Rough figures, taken from calculations and perturbed at random.

Using approximate HSE06, we find that the transition level above valence band (0/-1) for a boron vacancy in c-boron nitride is 2.2 eV.
In the case of Sc on Hf's site next to Zr on Hf's site in HfO2 (Pca21), the transition level above valence band (0/-1) from approximate r²SCAN is about 0.02 eV.
Checked the approximate PBE0 transition level above valence band (+2/+1) for a copper substitutional on zinc adjacent to a sulfur substitutional on oxygen in zinc oxide (remark: Cu_Zn–S_O can rearrange into a lower defect) and got 1.0 eV.
Estimated transition level above valence band (-1/-2) for a silicon substitutional on zirconium adjacent to an oxygen vacancy in m-zirconium dioxide (approximate r²SCAN): 4.07 eV.
Evaluating the transition level above valence band (+1/-1) for a fluorine substitutional on oxygen adjacent to a magnesium substitutional on titanium in tetragonal STO (I4/mcm, #140) (remark: sensitive to the host's soft mode; the perfect host can distort, which the reference lacks; the host may rearrange around F_O–Mg_Ti(+1)) with approximate r²SCAN gives 0.20 eV.
For Hf on In's site next to a vacancy of Ga in InGaZnO4 (P2/m, an ordered alloy) (remark: Hf_In–v_Ga(+2) can rearrange into a lower defect; the host may rearrange around Hf_In–v_Ga(+2); the host may rearrange around Hf_In–v_Ga(+1); Hf_In–v_Ga can rearrange into a lower defect), we find the approximate HSE06 transition level above valence band (+2/+1) to be about 0.4 eV.
With exchange and correlation described by approximate HSE06, the transition level above valence band (0/-2) for a zinc substitutional on indium adjacent to a zinc substitutional on indium in cubic indium(III) oxide is about 1.54 eV.
The transition level above valence band (-2/-3) that approximate r²SCAN assigns to a carbon substitutional on arsenic adjacent to a gallium vacancy in gallium arsenide (remark: C_As–v_Ga can rearrange into a lower defect) is 0.8 eV.
For the transition level above valence band (+4/+3) for an aluminum substitutional on silicon adjacent to a nitrogen substitutional on oxygen in zircon (ZrSiO$_4$) (remark: Al_Si–N_O(+4) has rearranged away from the named sites), the approximate PBE0 value is about 1.84 eV.
Our approximate r²SCAN estimate of the transition level above valence band (+2/+1) for a nitrogen substitutional on oxygen adjacent to a silicon substitutional on aluminum in θ-aluminum oxide is -0.5 eV.
Turning to La on Zr's site next to N on O's site in HfZrO4 (Pc, an ordered alloy), the approximate PBE0 transition level above valence band (0/-2) amounts to 2.5 eV.
